Rough figures, taken from calculations and perturbed at random.

Note that the approximate r²SCAN energy of segregation to the interface from within InP for substitutional B on the Ga or In site at the In0.5Ga0.5As/InP(001) heterointerface (0.72×10¹⁴/cm²) is about -0.07 eV.
Next is the cadmium–carbon complex (Cd_Ga–C_N) in wurtzite gallium(III) nitride (P6_3mc, #186) (remark: C_N–Cd_Ga(+4) may not be converged; the host may rearrange around C_N(+3)), where approximate HSE06 puts the pairing energy (energy released on pairing) for C_N^••• + Cd_Ga^• -> (C_N–Cd_Ga)^•••• at 4.69 eV.
The value we adopt for the approximate HSE06 pairing energy (energy released on pairing) for neutral pair from neutral constituents of Y on Ge's site next to Y on Ge's site in α-quartz GeO2 (P3121) (remark: Y_Ge can rearrange into a lower defect) is about 2.6 eV.
At the approximate r²SCAN level, the highest transition-state energy among solute hops for the tin–vacancy pair moving on the aluminum sublattice in fcc aluminum (Fm-3m, #225) is 0.31 eV.
According to approximate r²SCAN+rVV10 with HSE06 band edges, the conduction band offset E_c(film) − E_c(substrate) for F-43m BN(100) on R-3m TlBiS2(01-12) equals 1.86 eV.
The approximate r²SCAN+rVV10 with HSE06 band edges result for the conduction band offset E_c(top layer) − E_c(bottom layer) of PtTe2 on Mo0.25W0.75Te2 is 0.1 eV.
Result for the vacancy–silicon complex (V_Al–Si_Al) in theta-aluminum oxide (remark: the host may rearrange around Si_Al–v_Al(+2); the host may rearrange around v_Al(+1)), approximate PBE0 level, pairing energy (energy released on pairing) for Si_Al^• + V_Al^• -> (Si_Al–V_Al)^••: -0.99 eV.
